Machine-learning estimates, not calculations

1. m-HfO2, complex of interstitial Hf and an O_i interstitial: surrogate HSE06 fixed-charge binding energy (q = +4) 0.36 eV
2. 4H-SiC [P63mc], Ag on the C site paired with Be at a Si site: surrogate HSE06 (remark: shallow levels aren't counted) +1/0 ionization level above the VBM 0.63 eV